ML estimates for known or invented materials (not calculations).

ML-r2SCAN with hybrid band edges gives the amorphous Ca0.7Si0.3O1.3/1L-WSe2 interface (remark: a learned potential made the glass; this method failed a lab check) an electron barrier of 2.8 eV. ML-r2SCAN with hybrid band edges predicts that the amorphous LuPO4/GaN interface (remark: a learned potential made the glass; this method failed a lab check) has an electron barrier of 3.5 eV. ML-r2SCAN with hybrid band edges predicts that amorphous Si0.6Pr0.4O1.8 on 4H-SiC (remark: a learned potential made the glass; this method failed a lab check; 4f levels left out) has an electron barrier of 1.9 eV. ML-r2SCAN with hybrid band edges predicts that the amorphous Al0.8Ca0.2O1.4/InP interface (remark: a learned potential made the glass; this method failed a lab check) has an electron barrier of 2.8 eV. ML-r2SCAN with hybrid band edges gives the amorphous HoPO4/GaN interface (remark: a learned potential made the glass; this method failed a lab check; 4f levels left out) an electron barrier of 3.5 eV. ML-r2SCAN with hybrid band edges gives the amorphous ZnO0.73N0.18/GaN interface (remark: a learned potential made the glass; this method failed a lab check) an electron barrier of -0.8 eV. ML-r2SCAN with hybrid band edges gives the amorphous Ga0.9Hf0.1O1.13N0.28/1L-WSe2 interface (remark: a learned potential made the glass; this method failed a lab check) an electron barrier of -0.4 eV. ML-r2SCAN with hybrid band edges gives amorphous Al0.7Ga0.3O1.29N0.14 on GaN (remark: a learned potential made the glass; this method failed a lab check) an electron barrier of 1.6 eV.